Surrogate-model predictions

{"compound": "R-3m Bi(0001)/Pnma Sb2Se3(100) junction", "method": "ML-estimated r2SCAN+rVV10", "remark": "this method failed a lab check: work of separation", "interfacial work of separation [J/m^2]": 0.27}
{"compound": "I4/mcm Fe2B(211)/Im-3m Na(100) junction", "method": "ML-estimated r2SCAN+rVV10", "interfacial work of separation [J/m^2]": 1.3}
{"compound": "I4/mmm ZrAl3(001) on Fm-3m Au(110)", "method": "ML-estimated r2SCAN+rVV10", "interfacial work of separation [J/m^2]": 3.13}
{"compound": "P-62m TaN(11-20)/Pm-3m NbO(100) junction", "method": "ML-estimated r2SCAN+rVV10", "interfacial work of separation [J/m^2]": 5.05}
{"compound": "Pm-3n V3Sb(100)/Cmcm NiB(111) junction", "method": "ML-estimated r2SCAN+rVV10", "interfacial work of separation [J/m^2]": 3.63}
{"compound": "Pm-3m LuPd(100)/Fm-3m LiCl(100) junction", "method": "ML-estimated r2SCAN+rVV10", "remark": "this method failed a lab check: work of separation", "interfacial work of separation [J/m^2]": 0.45}
{"compound": "Al(111)/B-ended TiB2(0001) stack", "method": "ML-estimated r2SCAN+rVV10", "remark": "this method has passed no lab check, and failed one on pairs that react", "interfacial work of separation [J/m^2]": 3.44}
{"compound": "Pm-3n W(100) on Fm-3m RbBr(100)", "method": "ML-estimated r2SCAN+rVV10", "remark": "this method failed a lab check: work of separation", "interfacial work of separation [J/m^2]": 0.9}
{"compound": "P-4m2 InGaAs2(112) [zincblende (110)]/C2/m Al2O3(100) junction", "method": "ML-estimated r2SCAN+rVV10", "interfacial work of separation [J/m^2]": 0.32}
{"compound": "I4/mmm MoSi2(001)/Fm-3m LaMg3(100) junction", "method": "ML-estimated r2SCAN+rVV10", "interfacial work of separation [J/m^2]": 2.61}
{"compound": "Fd-3m Ge(111)/R-3c AlF3(01-12) junction", "method": "ML-estimated r2SCAN+rVV10", "interfacial work of separation [J/m^2]": 0.58}
{"compound": "I41/amd YSi2(001) on P42/n Zr3Ge(100)", "method": "ML-estimated r2SCAN+rVV10", "interfacial work of separation [J/m^2]": 3.18}